This document contains no calculations or measurements, only machine-learned estimates of what each named method would give. Some random noise has been added.

For a complex of one vacancy and one As and one In on adjoining lattice sites in silicon-I, the estimated HSE06 total binding energy (neutral cluster relative to all its separate neutral parts, positive if bound) is 3.60 eV.
Estimated HSE06 capture energy (drop in energy on adding one neutral interstitial to the neutral cluster) for the N_i defect added to the vacancy-dopant cluster NV in germanium: 3.54 eV.
Modelling the Se_Ge–Cr_i center in zinc-blende Si0.5Ge0.5 (ordered alloy structure) with estimated HSE06, one finds that the Eb for neutral pair from neutral constituents (energy released on pairing) is 0.8 eV.
Next is α-germanium containing the fluorine interstitial attached to a cluster of one Sn substituted next to a vacancy (remark: all defects neutral), where estimated HSE06 puts the stepwise interstitial binding energy at 1.3 eV.
